Predictions of a model fitted to DFT for known or invented materials:

formula & symmetry & system & method & remark & result \\
\hline
Sr5(BO3)3Cl & C2221 & - & ML-HSE06 & - & electronic contribution to the dielectric constant 2.79 \\
R-3 Zn2SiO4(11-20) on Pnma GdScO3(100) & - & - & ML-r2SCAN+rVV10 with HSE06 band edges & 4f levels left out & valence-band offset (Zn2SiO4 minus GdScO3) -0.44 eV \\
barium strontium bismuth oxide Ba2Sr4Bi6O15 & P63/mmc & missing bismuth atom (V_Bi) & ML-HSE06 & further charges may be stable & (+/0) thermodynamic transition level above the valence band edge 0.92 eV \\
Sc-Pd-Pt compound Sc4Pd4Pt5 & I4/m & (100) face & an ML model of the study of adsorption in HSE06+D4 (starting from r2SCAN's structures) & - & ΔE_O* (HSE06+D4) -1.06 eV \\
Hf3Al & P63/mmc & - & ML-r2SCAN+rVV10 & - & shear modulus G 65 GPa \\
ZnSnO3 (zinc tin trioxide) & R-3c & oxygen self-interstitial (O_i), in the growth environment that most promotes this defect & ML-r2SCAN with HSE06 band edges & further charges may be stable & defect formation energy with E_F halfway between the VBM and CBM 3.51 eV \\
glassy 44ZrO2·19La2O3·36.9SiO2 & - & - & ML-r2SCAN+rVV10 & a learned potential made the glass & Young modulus 93 GPa \\
platinum oxide Pt2O & P-3m1 & (10-11) face & ML-r2SCAN+rVV10 & - & surface formation energy 1.34 J m-2 \\